These calculated values have been blurred a little, so none is exact.

The approximate r2SCAN result for the shift of the band offsets (In0.5Al0.5As less In0.5Ga0.5As) of substitutional B on the Al, Ga or In site at the In₀.₅Al₀.₅As/In₀.₅Ga₀.₅As(001) heterointerface (sheet concentration of 1.44×10¹⁴ atoms/cm²) is -0.01 eV.
Modelling the In₀.₂₅Ga₀.₇₅N/GaN(0001) heterostructure with an interfacial N atom replaced by P (sheet concentration of 2.85×10¹⁴ atoms/cm²) with approximate r2SCAN, one finds that the shift of the band offsets (In0.25Ga0.75N less GaN) is -0.11 eV.
For a system consisting of the Fe-for-Ga or Fe-for-In substitution at the heterointerface of In₀.₂₅Ga₀.₇₅As on (001)-oriented GaAs (sheet concentration of 1.56×10¹⁴ atoms/cm²), the approximate HSE06 shift of the band offsets (In0.25Ga0.75As less GaAs) is 0.02 eV.
Here the shift of the band offsets (In0.5Al0.5As less InP) for the N-for-As or N-for-P substitution at the heterointerface of In₀.₅Al₀.₅As on (001)-oriented InP (sheet concentration of 1.43×10¹⁴ atoms/cm²) is given by approximate r2SCAN as about 0.0 eV.
The approximate HSE06 data give the shift of the band offsets (AlN less GaN) for the hydrogen interstitial at the interface between AlN and the GaN(0001) substrate (sheet concentration of 2.85×10¹⁴ atoms/cm²) as -0.16 eV.
The short answer is that the approximate HSE06 shift of the band offsets (AlAs less GaAs) for the In-for-Al or In-for-Ga substitution at the heterointerface of AlAs on (001)-oriented GaAs (sheet concentration of 1.56×10¹⁴ atoms/cm²) is about 0.01 eV.
When the Al₀.₂₅Ga₀.₇₅As/GaAs(001) heterostructure with an interfacial As atom replaced by P (sheet concentration of 1.56×10¹⁴ atoms/cm²) is treated with approximate r2SCAN, the shift of the band offsets (Al0.25Ga0.75As less GaAs) is 0.0 eV.
With approximate HSE06, the shift of the band offsets (Si0.75Ge0.25 less Si) for C replacing Ge or Si at the interface between Si₀.₇₅Ge₀.₂₅ and the Si(110) substrate (sheet concentration of 1.19×10¹⁴ atoms/cm²) (remark: the alloy is an ordered stand-in) is about -0.01 eV.
The approximate HSE06 functional places the shift of the band offsets (In0.5Ga0.5As less InP) for the N-for-As or N-for-P substitution at the heterointerface of In₀.₅Ga₀.₅As on (001)-oriented InP (sheet concentration of 1.43×10¹⁴ atoms/cm²) at 0.0 eV.
The table lists the approximate r2SCAN shift of the band offsets (Al0.5Ga0.5As less GaAs) for the B-for-Al or B-for-Ga substitution at the heterointerface of Al₀.₅Ga₀.₅As on (001)-oriented GaAs (sheet concentration of 1.56×10¹⁴ atoms/cm²) as about 0.01 eV.
